According to ML-r²SCAN+rVV10, the AgMg(110)/rock salt-structured lithium fluoride (001) interface (remark: this method failed a lab check) has a work of separation (WoS) of 0.29 J m⁻².
At the ML-r2SCAN level, crystalline Ag3Nb/amorphous zirconia (remark: a learned potential made the glass; this method failed a lab check) shows a Φm,eff of 3.88 eV.
At the ML-r²SCAN+rVV10 with HSE06 band edges level, gadolinium niobate (110) on molybdenum diselenide (0001) (remark: 4f levels left out) shows an Ev(GdNbO4) - Ev(MoSe2) of -1.00 eV.
At the ML-r²SCAN+rVV10 level, phosphorus(010) on top of ceria(110) (remark: this method failed a lab check) shows a work of interfacial separation of 0.44 J m⁻².